formula; symmetry; method; remark; result
HfGe–InGaP₂ (001) interface; -; ML-r2SCAN meta-GGA; -; interface energy per unit area 0.3 J/m²
monoclinic Cs₂UTe₃; C2/m; ML-r2SCAN+rVV10; -; effective mass of electrons 10 mₑ
non-crystalline Ge₀.₂₈Si₀.₆₅Te₀.₀₇; -; ML-r2SCAN meta-GGA; a learned potential made the glass; zero-frequency dielectric constant 17
rhombohedral NiPd₅As; R3m; ML-DFT (PBEsol); -; predicted band-gap energy 0.0 eV